According to ML-r2SCAN+U+rVV10, RbSnVCl6 (P312) (remark: without LO-TO splitting) has a maximum zone-center phonon frequency (no LO-TO splitting) of 295 1/cm.

At the ML-r²SCAN level, Nd2Ge2O7 (Fd-3m) (remark: without LO-TO splitting) shows a maximum zone-center phonon frequency (no LO-TO splitting) of 726 1/cm.